BaSe (space group #194) by ML-r2SCAN+rVV10 -> hole eff. mass 0.74 m_e